Surrogate-model predictions

Calculations on rhombohedral LaAlO3 (10-14) covered by HfB2 (0001) with ML-predicted r2SCAN+rVV10 (remark: this method failed a lab check: work of separation) yield an ideal work of separation (W_sep) of 2.4 J/m^2.
With ML-predicted r2SCAN+rVV10, we obtain for Li2S (111) covered by Hf5Si3 (0001) (remark: this method failed a lab check: work of separation) an ideal work of separation (W_sep) of 1.3 J/m^2.
With ML-predicted r2SCAN+rVV10, we obtain for P212121 GeF2(011) on P-3m1 CaZn2P2(10-11) an ideal work of separation (W_sep) of 0.5 J/m^2.
Calculations on tetragonal BaTiO3 (110) covered by Ca3WO6 (010) with ML-predicted r2SCAN+rVV10 yield an ideal work of separation (W_sep) of 2.4 J/m^2.
With ML-predicted r2SCAN+rVV10, we obtain for Fddd TiGe2(111) on Fm-3m Th(110) an ideal work of separation (W_sep) of 3 J/m^2.
Calculations on ScRh3 (100) covered by ZrSi (010) with ML-predicted r2SCAN+rVV10 yield an ideal work of separation (W_sep) of 6.2 J/m^2.
Calculations on NaBr (110) covered by NdOCl (001) with ML-predicted r2SCAN+rVV10 yield an ideal work of separation (W_sep) of 0.3 J/m^2.
Calculations on TaS3 (10-2) covered by Ti9Se2 (010) with ML-predicted r2SCAN+rVV10 yield an ideal work of separation (W_sep) of 2 J/m^2.
Calculations on VN (100) covered by monoclinic MoO2 (100) with ML-predicted r2SCAN+rVV10 yield an ideal work of separation (W_sep) of 1.8 J/m^2.
Calculations on W5Si3 (101) covered by Pb (001) with ML-predicted r2SCAN+rVV10 (remark: this method has passed no lab check, and failed one on pairs that react) yield a separation work of 1.9 J/m^2.
With ML-predicted r2SCAN+rVV10, we obtain for OsO2 (101) covered by Ta (110) (remark: this method has passed no lab check, and failed one on pairs that react) a separation work of 5 J/m^2.
Calculations on CaHCl (001) covered by SnO (001) with ML-predicted r2SCAN+rVV10 yield an ideal work of separation (W_sep) of 0.3 J/m^2.
With ML-predicted r2SCAN+rVV10, we obtain for RhF3 (10-14) covered by LaPb3 (110) (remark: this method failed a lab check: work of separation) an ideal work of separation (W_sep) of 4.2 J/m^2.
With ML-predicted r2SCAN+rVV10, we obtain for Ta2B (101) covered by TbAs (100) an ideal work of separation (W_sep) of 2.5 J/m^2.
With ML-predicted r2SCAN+rVV10, we obtain for TiSi2 (001) [Fddd] covered by ZrRu (111) an ideal work of separation (W_sep) of 4.6 J/m^2.